ML estimates for materials that may not exist (not first-principles results).

With ML-DFT (r2SCAN), we obtain for a-Si₁₈.₅Al₁₂.₃Sc₄.₄Y₁.₁O₆₃.₇ (remark: a learned potential made the glass) a formation energy of -3.09 eV/atom.